All values below are estimates from a machine-learned model of what the named method would give, not calculations or measurements. Some random noise has been added.

In the case of germanium with Ga on the Ge sublattice sitting right next to the Cl_i defect (remark: all defects neutral), the defect-pair binding energy from ML-estimated HSE06 is 0.53 eV.
For Mg(0001) on Ti-ended 211 MAX-type Ti2AlN(0001) with an amount of B equivalent to 2/3 ML between them (remark: this method has passed no lab check, and failed one on pairs that react), the ML-estimated r2SCAN+rVV10 interfacial work of separation (both surfaces relaxed, impurity retained by the one that binds it more strongly) is 2.53 J/m2.
The value we adopt for the ML-estimated HSE06 attachment energy (one extra neutral interstitial joining a neutral cluster, positive if bound) of the defect in Si (Fd-3m) made by adding an interstitial N atom to a vacancy whose nearest neighbours include three Ga is 3.98 eV.
Checked the ML-estimated r2SCAN segregation energy (minimum dopant energy over interface sites minus its energy within the semiconductor) for Sb on the Si sublattice at the SiGe(001) face beneath a layer of amorphous Al0.9Mg0.1O1.45 (remark: an idealized interface; a learned potential made the glass) and got -0.1 eV.
What does ML-estimated HSE06 give for the cumulative binding energy of the dopant-decorated vacancy Te2NV in Ge (Fd-3m) (remark: all defects neutral)? about 6.7 eV.
If ML-estimated HSE06 is used for substitutional Mo in the first coordination shell of the Ni interstitial in germanium, the resulting binding energy (cost of moving the two defects far apart, all species neutral) is 1.8 eV.
Checked the ML-estimated r2SCAN dopant segregation energy (best interface site relative to the semiconductor interior, negative if the interface is preferred) for a substitutional In atom at the interface between TiB2 and Si(111) (remark: an idealized interface) and got -1.3 eV.
[ML-estimated r2SCAN] The work of separation (relaxed separated slabs minus the joined interface, per unit area, with the impurity on its preferred side) for the Tl(0001)/O-ended PtCoO2(0001) (delafossite structure) junction incorporating 5.6e14 atoms/cm² of Cl (remark: not checked against measurements) is 1.5 J/m2.
The entry for the nearest-neighbour configuration of the Au_i defect and the Mn_i defect in bulk 2H-MoS2 records the ML-estimated HSE06 neutral-pair binding energy (positive when the pair is more stable than its separate neutral parts) as 1.3 eV.
Here the binding energy (drop in energy from two distant neutral defects to one neutral pair) for the Fe interstitial and one Hf atom in place of a host Ge atom on neighbouring sites in SiGe, ordered as zinc blende (the real alloy is random) is given by ML-estimated HSE06 as about 1.78 eV.
Note that the ML-estimated r2SCAN+rVV10 relaxed work of adhesion for Ta(110) deposited over 5.9 atoms/nm² of C on TiO2-ended cubic perovskite-type SrTiO3(001) (remark: this method failed a lab check: a work of adhesion's change between two substrates) is 2.69 J/m².
ML-estimated HSE06 | one O atom in an interstitial position held at a dopant-vacancy complex of composition Se3V in silicon (remark: all defects neutral) | incremental interstitial binding energy | about 1.4 eV
The ML-estimated HSE06 functional places the pairwise binding energy for the nearest-neighbour configuration of an extra Li atom between lattice sites and an interstitial Mo atom in rutile SnO2 (remark: all defects neutral) at about 0.1 eV.
If you need the interfacial work of separation for baddeleyite-type ZrO2(-111) coated with Ni(001), with F at a dose of 9.0e14 cm^-2 at the boundary (remark: this method failed a lab check: a work of adhesion's change between two substrates), ML-estimated r2SCAN+rVV10 gives 1.89 J/m2.
Within ML-estimated HSE06, the complex binding energy (sum of the two neutral formation energies minus that of the neutral pair) for substitutional Cd on the Ge site immediately neighbouring an interstitial Ag atom in SiGe (F-43m) comes to 1.6 eV.
